tetragonal Tb2RuAl4Si2 [No. 139] / ML-DFT (r2SCAN) / mass density: 5.78 g cm⁻³
cubic V<sub>4</sub>PdS<sub>8</sub> [#216] / ML-DFT (r2SCAN) / spin polarisation at the Fermi level: 45 %
trigonal BiMgSrI [#164], neutral vacant iodine site (Va<sub>I</sub>) / ML-r2SCAN+rVV10 / total magnetic moment change ΔM upon vacancy formation: 0.996 μB
tetragonal ZnLa<sub>4</sub>Ca [#123] / ML-DFT (r2SCAN) / Debye temperature θ<sub>D</sub>: 180 K